According to ML-r2SCAN, the (212) surface of Li2AgTaTe4 (P-42m) has a VBM depth below vacuum of 4.75 eV.